# Predictions of a model fitted to DFT for known or invented materials

interface of InAsP (P content 81.25%) with GaAsP (P content 81.25%), pseudomorphic on GaAs(001) by ML-HSE06 + SOC (remark: this method failed a lab check) => band offset CBM(second layer) − CBM(first layer) 0.4 eV
interface of Al$_{0.875}$Ga$_{0.125}$Sb$_{0.1875}$P$_{0.8125}$ with AlGaP (Al content 37.5%), pseudomorphic on GaAs(001) by ML-HSE06 + SOC (remark: this method failed a lab check) => band offset CBM(second layer) − CBM(first layer) 0.1 eV